Within ML-r²SCAN, a (110) slab of InLaPo (P4/nmm) is found to have a specific surface energy of 0.4 J/m2.

A (101) slab of Ag2Ba2Se3 (C2/m) was studied in ML-r2SCAN+rVV10, where its IP equals 4.3 eV.

Within ML-r2SCAN+rVV10 with HSE06 band edges, Mg on Cu's site in Cu2CdGeTe2Se2 (Fmm2) (remark: further charges may be stable) is found to have an E(+/0) - E_VBM of 0.6 eV.

A (110) slab of Mo3Nb2O15SSi (Pm) was studied in ML-r²SCAN, where its specific surface energy equals 0.6 J/m2.